{"compound": "Mg2V2O7", "space_group": "P21/c", "method": "ML-r2SCAN meta-GGA", "ε∞": 3.7}